Surrogate-model predictions

estimated HSE06 predicts that interstitial C atoms with charge +4 in In2O3 (Ia-3) (bixbyite) has a long-range migration barrier of 1.79 eV.
ML-r2SCAN gives Sb migration by the interstitial mechanism in ZrO2 (P42/nmc) (tetragonal, charge -1) a hopping barrier for long-range diffusion of 0.9 eV.
ML-r2SCAN gives Pt hopping via vacancies in C (Fd-3m) (diamond-cubic, on C's site, paired with a vacancy of C, charge +2) a kinetic barrier to long-range diffusion of 8.98 eV.
surrogate r2SCAN gives Cl migration by the vacancy mechanism in TiO2 (I41/amd) (anatase, on O's site, paired with a vacancy of O, charge +1) a migration energy of 2.74 eV.
estimated r2SCAN gives the W interstitial in charge state +6 in HfO2 (monoclinic) a migration enthalpy of 2.44 eV.
estimated r2SCAN predicts that the Ru_Si–V_Si complex in charge state 0 in Si (Fd-3m) (diamond-cubic) has a hopping barrier for long-range diffusion of 1.71 eV.
ML-r2SCAN gives the +3 state of mobile interstitial As in SiC (F-43m) (3C) an energy barrier for diffusion (excluding formation) of 3.45 eV.
estimated r2SCAN gives Sr(i) carrying total charge +2 in orthorhombic Si2N2O a migration barrier of 1.14 eV.
ML-estimated HSE06 gives the +1 state of Mo on interstitial sites in ZnTe (F-43m) (zinc-blende) an energy barrier for diffusion (excluding formation) of 1.11 eV.
ML-r2SCAN gives Ru_Zr bound to a nearest-neighbour Zr vacancy in rock-salt ZrN a kinetic barrier to long-range diffusion of 3.65 eV.
ML-estimated r2SCAN gives interstitial Br, q = -1 in SnO2 (rutile) a diffusion barrier of 0.49 eV.
estimated HSE06 predicts that Re_int(+1) in GaN (P63mc) (wurtzite) has a kinetic barrier to long-range diffusion of 1.69 eV.
surrogate r2SCAN predicts that Mo atom at an interstitial site carrying total charge +1 in quartz-type GeO2 has a hopping barrier for long-range diffusion of 0.92 eV.
ML-predicted r2SCAN gives arsenic migration by the vacancy mechanism in Y2O3 (Ia-3) (bixbyite, on O's site, paired with a vacancy of O, charge +1) a hopping barrier for long-range diffusion of 2.3 eV.
ML-estimated r2SCAN gives the Y interstitial in the +3 charge state in SrTiO3 (I4/mcm) (tetragonal) a migration barrier of 1.65 eV.
ML-predicted HSE06 gives P migration by the vacancy mechanism in AlAs (F-43m) (zinc-blende, on As's site, paired with a vacancy of As, charge -1) an activation energy for migration of 2.49 eV.
ML-HSE06 predicts that migration of interstitial Br in GaAs (F-43m) (zinc-blende, charge +3) has an activation energy for migration of 1.6 eV.
ML-estimated HSE06 predicts that interstitial P atoms [-1] in InGaZnO4 (P2/m) (ordered crystalline) has a hopping barrier for long-range diffusion of 1.03 eV.
estimated r2SCAN gives vacancy-mediated Si diffusion in CdTe (F-43m) (zinc-blende, on Te's site, paired with a vacancy of Te, charge +2) an energy barrier for diffusion (excluding formation) of 1.26 eV.
ML-r2SCAN predicts that Ta_La with a neighbouring V_La carrying total charge -1 in hexagonal La2O3 has a migration enthalpy of 2.05 eV.
estimated r2SCAN gives Ga_int(+3) in zinc-blende ZnSe a migration enthalpy of 1.25 eV.
ML-r2SCAN gives the interstitial Si atom in charge state +2 in LaAlO3 (rhombohedral) a kinetic barrier to long-range diffusion of 1.76 eV.
ML-r2SCAN predicts that Nb on the Mg site paired with a Mg vacancy carrying total charge +1 in MgO (Fm-3m) (rock-salt) has a hopping barrier for long-range diffusion of 3.54 eV.
ML-r2SCAN gives Zn migration by the vacancy mechanism in Mo (Im-3m) (bcc, on Mo's site, paired with a vacancy of Mo) a migration energy of 1.51 eV.
surrogate r2SCAN predicts that Fe migration by the interstitial mechanism in BeO (P63mc) (wurtzite, charge +1) has a migration barrier of 0.77 eV.
estimated HSE06 predicts that Ti_Zn with a neighbouring V_Zn [-2] in ZnS (zinc-blende) has a migration barrier of 1.63 eV.
ML-estimated r2SCAN gives vacancy-mediated Ti_Zn (V_Zn partner), q = -1 in ZnO (wurtzite) an energy barrier for diffusion (excluding formation) of 1.29 eV.
ML-predicted r2SCAN predicts that Zr_i with charge +4 in YF3 (Pnma) (orthorhombic) has a migration enthalpy of 2.32 eV.
ML-r2SCAN predicts that vacancy-assisted As on O sites (with V_O) in the +3 charge state in Al2O3 (corundum) has a kinetic barrier to long-range diffusion of 2.74 eV.
estimated r2SCAN predicts that Sb(i), q = +5 in Sc2O3 (Ia-3) (bixbyite) has a diffusion barrier of 2.4 eV.
ML-r2SCAN gives Ti_B bound to a nearest-neighbour B vacancy in the -2 charge state in BAs (zinc-blende) a migration barrier of 3.75 eV.
ML-r2SCAN gives Cr in interstitial configuration in charge state 0 in BN (hexagonal) a hopping barrier for long-range diffusion of 0.25 eV.